Estimates from a network trained on simulations (not simulated directly):

compound  space group  theory  hole DOS effective mass [m₀]
NiZnF4  Pnc2  ML-r²SCAN+U  8.8